Estimates, from a fitted model

# ML-estimated Debye temperature [kelvin]; ML-estimated thermal expansion coefficient [10⁻⁶/K]
TaRuAs: 318, 7.3
RbCd11.7Pt1.3: 178, 23
SrZnAsF: 323, 17
Ce3ErBi3Au6: 152, 16
Rb4Lu9Te9As18: 185, 16
SrCu3Ru4O12: 495, 9
ZrNbTa [Im-3m]: 196, 7.1
Ta0.79Nb0.21C [Fm-3m]: 620, 7.2